{"formula": "NaCu2Ta4O12", "sg": "Immm", "xc": "ML-r²SCAN", "bulk modulus [GPa]": 209}
{"formula": "Sn3GeN2", "sg": "P6_3/mmc", "xc": "ML-r²SCAN", "phonon-limited resistivity at 300 K [μΩ cm]": 32.2}
{"formula": "Ag4SiSe4(121) surface", "sg": "I-4", "case": "from the bulk band edges", "xc": "ML-r²SCAN", "ionization energy [eV]": 5.68}
{"formula": "monoclinic MoO2(100) deposited on cubic SrS(100)", "xc": "ML-r2SCAN+rVV10", "remark": "this method failed a lab check", "work of separation [J/m²]": 0.73}
{"formula": "CeNb2O6", "sg": "P2_1/c", "case": "interchange of one Nb atom and one Ce atom, charge: 0", "xc": "ML-r²SCAN", "energy to exchange two nearby atoms [eV]": 2.80}
{"formula": "Lu2VAl", "sg": "P4/mmm", "xc": "ML-r2SCAN, quasi-harmonic to first order", "mean linear thermal expansion at 300 K by r2SCAN [10⁻⁶/K]": 11.0}
{"formula": "amorphous Ge35Al11S46Se8", "xc": "ML-r2SCAN+D3", "remark": "a learned potential made the glass", "estimated gap without tail states [eV]": 1.96}
{"formula": "Rb4Na6Ge3C2O15", "sg": "P-1", "case": "at 300 K", "xc": "ML-r²SCAN", "isotopically pure lattice thermal conductivity [W/(m K)]": 0.91}
{"formula": "amorphous Si0.45P0.05Se0.5", "xc": "ML-r2SCAN+rVV10", "remark": "a learned potential made the glass", "density [g/cm³]": 3.21}
{"formula": "Rb2VCl5", "sg": "I4mm", "xc": "ML-r2SCAN+U+rVV10", "mean electron effective mass [m_e]": 17.4}
{"formula": "CaZnP4O12", "sg": "C2/c", "xc": "ML-HSE", "electronic permittivity": 2.49}
{"formula": "cubic NdMg2(110)/cubic GaP(111)B contact", "xc": "ML-r2SCAN+rVV10 with HSE06 band edges", "remark": "this method failed a lab check; 4f levels left out", "electron barrier [eV]": 1.21}
{"formula": "Ca4O3", "sg": "P4/mmm", "xc": "ML-r²SCAN", "formation energy [eV/atom]": -2.70}
{"formula": "Ga3AlSb4", "sg": "P-43m", "case": "Al migration by the interstitial mechanism, charge: 3, path: the easiest", "xc": "ML-HSE06 on a learned potential's paths", "migration barrier [eV]": 0.78}
{"formula": "amorphous Si–B (66 at.% Si and 34 at.% B, density 2.253 g/cm³)", "xc": "ML-r2SCAN+rVV10", "remark": "a learned potential made the glass", "formation energy [eV/atom]": 0.32}
{"formula": "La3AuGe3", "sg": "C2/m", "xc": "ML-r²SCAN", "formation energy [eV/atom]": -0.93}